About these data: all values are estimated by a machine-learned model of the named method and are neither calculated nor measured. Some random noise has been added.

The entry for a V_Si-Na_i pair in alpha-quartz SiO2 (P3221) records the ML-DFT-HSE06 E_bind (energy released on pairing) for neutral pair from neutral constituents as 5.3 eV.
For reference, the ML-DFT-HSE06 pairing energy (neutral defects, > 0 is attractive) for substitutional Ge on the B site neighboring Fe in an interstitial position (Ge_{B}–Fe_{i}) in cubic boron arsenide is 0.22 eV.
For a pair made of an In atom occupying a La lattice site and a Ni interstitial (In<sub>La</sub>–Ni<sub>i</sub>) in hexagonal La<sub>2</sub>O<sub>3</sub>, we find the ML-DFT-HSE06 binding energy (positive if they attract) (between neutral defects) to be about 1.5 eV.
In ML-DFT-HSE06, the binding energy for neutral defects (isolated defects minus complex) associated with a complex of Cu-site Fe and the Cu vacancy in Cu2O (#224) is 1.7 eV.
We report the ML-DFT-HSE06 E_bind (positive = bound) for neutral defects for the (Sb_O–Mn_i) defect complex in ZnO (zinc(II) oxide) as 2.1 eV.
In this work, the binding energy (positive if they attract) (between neutral defects) for the Re_W-Te_S associate in tungstenite (tungsten disulphide) (P6_3/mmc) at the ML-DFT-HSE06 level is 0.40 eV.
The ML-DFT-HSE06 result for the binding energy (neutral defects, > 0 is attractive) of In on Ga's site next to Si on O's site in β-Ga2O3 (C2/m) is -0.50 eV.
Q: What is the ML-DFT-HSE06 pairing energy for neutral pair from neutral constituents (isolated defects minus complex) for the aluminum–gold complex (Al_i–Au_i) in anatase titanium dioxide? A: about 1.52 eV.
For Br on O's site next to Nb on Zr's site in ZrSiO4 (I41/amd), the pair binding energy (neutral defects, positive means attraction) at the ML-DFT-HSE06 level of theory is about 1.0 eV.
[ML-DFT-HSE06] The association energy (neutral defects, positive means attraction) for a defect pair of a manganese interstitial and a scandium interstitial in hexagonal La2O3 is 0.8 eV.
The binding energy (positive if they attract) (between neutral defects) obtained with ML-DFT-HSE06 for Si on Hf's site next to interstitial Co in HfZrO4 (Pc, an ordered alloy) is about 2.84 eV.
Based on ML-DFT-HSE06, the E_bind for neutral defects (energy released on pairing) for Sb on Ga's site next to Zn on Ga's site in CuAu-I ordered InGaAs2 (P-4m2, an ordered alloy) is estimated at about 1.24 eV.
